Estimates, from a fitted model

For each compound: ML-estimated fundamental band gap [eV]; ML-estimated bulk modulus [GPa]; ML-estimated hardness H [GPa]; ML-estimated formation enthalpy [eV per atom]
CaMgP1.96Nb0.04O7 [P-1] | 6.06, 90, 6.8, -2.98
S0.7Se0.3 | 2.29, 10.4, 0.53, 0.00
EuErMnAgS4 | 1.91, 61, 2.21, -1.63
Ba2As1.6Bi0.4Se5 [P21] | 1.29, 30.4, 1.35, -1.16
Sr3In0.02B1.98S6 | 3.20, 38.3, 2.75, -1.58
Cu2.06Zn1.02Ge0.57Si0.41Se3.6Te0.4 | 1.49, 67, 3.10, -0.45
Nd4ScBiS9 | 1.47, 74, 2.79, -1.94
WSe1.1Te0.9 | 1.16, 46.8, 3.14, -0.39